Compound; Symmetry; Method; Remark; Result
niobium iron antimonide (110)/Ba₂PdF₆ (100); -; ML-r²SCAN+rVV10; this method failed a lab check; work of separation (WoS) 1.49 J m⁻²
TiCu₂Ga; Fm3̄m, No. 225; ML-DFT-r2SCAN; -; resistivity ρ at 300 K 17.0 micro-ohm cm